Estimated by a model fitted to DFT

Q: What does estimated r2SCAN+rVV10 give for TaIrTe₄(001) on top of Ti(0001)?
A: The interfacial work of separation is 1.79 J m-2.

Task: estimate the estimated r2SCAN+rVV10 result for Pt₂Si(101) on top of RuSi(100) (remark: this method failed a lab check: work of separation).
Answer: interfacial work of separation 3.34 J m-2